| compound | space group | functional | high-frequency dielectric constant |
|---|---|---|---|
| CuO2Sr | Cmcm | ML-PBEsol+U | 5.74 |